Estimated by a model fitted to DFT

Calculations on diffusion of interstitial titanium in wurtzite GaN (space group P6_3mc) (q=+1) with ML-estimated hybrid DFT (HSE06) yield a migration barrier of 1.91 eV.